These calculated values have been blurred a little, so none is exact.

The short answer is that the approximate HSE06 pair binding energy (> 0 is attractive) for neutral pair from neutral constituents for Zn on Al's site next to Zn on Al's site in wurtzite AlN (P63mc) is 0.18 eV.
The segregation energy per defect that approximate HSE06 (Ansatz, on a learned potential's structure, coarse mesh) assigns to the Rh Σ11(113) GB with N segregated to interstitial site 1 in a 2× supercell is -0.60 eV.
The approximate r²SCAN result for the Gibbs energy of GB segregation of P in Pd at 400 K is -1.43 eV.
The valence band offset (SiO2 relative to ZnGeAs2) that approximate r2SCAN+rVV10 with HSE06 band edges assigns to I-42d SiO2(001) on I-42d ZnGeAs2(100) is about -4.53 eV.
Result for PtTeSe/MoTe2 bilayer (remark: this method failed a lab check: barrier for holes), approximate r2SCAN+rVV10 with HSE06 band edges level, valence band offset (MoTe2 relative to PtTeSe): 0.21 eV.
The value we adopt for the approximate r2SCAN (VASP, relaxed) ΔSBH for electrons of Ga_Ge at the a-Ti0.33(Si,Ge)0.67/Si0.5Ge0.5 contact (plane 2, site 2, 1 Ge + 3 Si neighbours, sample 4) is 0.17 eV.
The approximate HSE06 prediction for the metastable trap level E_t − E_v (2+/+) of the C_N–C_N center in aluminum nitride is about 1.3 eV.
Result for an AlCr gate on a-HfO2 (remark: a learned potential made the glass), approximate r²SCAN level, unrelaxed W_sep: about 1.83 J/m².
The approximate r²SCAN segregation energy per defect for a Σ3(111) grain boundary in Cu, second form, with C for its roomy atom and its tight atom taken out, in a 5-fold cell is about 0.26 eV.
Evaluating the valence band offset (Mo0.25W0.75Te2 relative to WS2) for WS2/MoxW1−xTe2 (x = 0.25) bilayer (remark: this method failed a lab check: barrier for holes) with approximate r2SCAN+rVV10 with HSE06 band edges gives about 1.54 eV.
